ML estimates for known or invented materials (not calculations)

ML-r2SCAN meta-GGA gives tetragonal AlPW2 (P4mm, #99) a Drude plasma energy ħΩ_p of 3.3 eV.
ML-r2SCAN meta-GGA predicts that orthorhombic IrSi (Cmcm, #63) has a Drude plasma energy ħΩ_p of 4.6 eV.
ML-r2SCAN meta-GGA gives tetragonal LaPdSn2W (P4/nmm, #129) a Drude plasma energy ħΩ_p of 3.3 eV.
ML-r2SCAN meta-GGA gives tetragonal ORu (P4/mmm, #123) a Drude plasma energy ħΩ_p of 6.2 eV.
ML-r2SCAN meta-GGA predicts that orthorhombic ordered Al0.5In0.25Ga0.25Zn (Amm2, #38) has a Drude plasma energy ħΩ_p of 8.4 eV.
ML-r2SCAN meta-GGA gives monoclinic Ga7Mg5O16 (P2/m, #10) a Drude plasma energy ħΩ_p of 0.8 eV.
ML-r2SCAN meta-GGA predicts that rhombohedral AlCo2Fe9Rh4 (R-3, #148) has a Drude plasma energy ħΩ_p of 4.7 eV.
ML-r2SCAN meta-GGA gives Mg5Pd6Bi (Cmmm) a Drude plasma energy ħΩ_p of 5.1 eV.
ML-r2SCAN meta-GGA predicts that orthorhombic CoGa2Gd (Cmmm, #65) has a Drude plasma energy ħΩ_p of 2.9 eV.
ML-r2SCAN meta-GGA predicts that orthorhombic Si6TaW2 (C222, #21) has a Drude plasma energy ħΩ_p of 2.9 eV.
ML-r2SCAN meta-GGA predicts that Al10Ir8Ru3Au7 (P4/mmm) has a Drude plasma energy ħΩ_p of 4.2 eV.
ML-r2SCAN meta-GGA predicts that Ru3Rh7 (P-6m2) has a Drude plasma energy ħΩ_p of 7.0 eV.
ML-r2SCAN meta-GGA predicts that La3Ir3O11 (Pn-3) has a Drude plasma energy ħΩ_p of 0.6 eV.
ML-r2SCAN meta-GGA predicts that hexagonal Sc2YZn6 (P6/mmm, #191) has a Drude plasma energy ħΩ_p of 4.8 eV.
ML-r2SCAN meta-GGA predicts that hexagonal B4Ca5Ni15 (P63/mmc, #194) has a Drude plasma energy ħΩ_p of 2.1 eV.
ML-r2SCAN meta-GGA predicts that Y3Fe5Co2Os2Ru3 (Pmm2) has a Drude plasma energy ħΩ_p of 2.4 eV.
ML-r2SCAN meta-GGA predicts that SrZn5Ni2Pt (P-1) has a Drude plasma energy ħΩ_p of 4.3 eV.
ML-r2SCAN meta-GGA predicts that orthorhombic Co5Rh6Zn (Immm, #71) has a Drude plasma energy ħΩ_p of 4.8 eV.
ML-r2SCAN meta-GGA predicts that Sc5Ti2VSiB8 (P4mm) has a Drude plasma energy ħΩ_p of 2.8 eV.
ML-r2SCAN meta-GGA predicts that tetragonal B2FeLaScSi4 (P4/mbm, #127) has a Drude plasma energy ħΩ_p of 2.2 eV.
ML-r2SCAN meta-GGA predicts that orthorhombic CaLaPd2Sb4 (Amm2, #38) has a Drude plasma energy ħΩ_p of 4.1 eV.
ML-r2SCAN meta-GGA gives cubic CTi3W (Pm-3m, #221) a Drude plasma energy ħΩ_p of 4.6 eV.
ML-r2SCAN meta-GGA predicts that Er3TlC (Pm-3m) has a Drude plasma energy ħΩ_p of 0.7 eV.
ML-r2SCAN meta-GGA gives tetragonal Bi2MnPd9 (P4/mmm, #123) a Drude plasma energy ħΩ_p of 2.4 eV.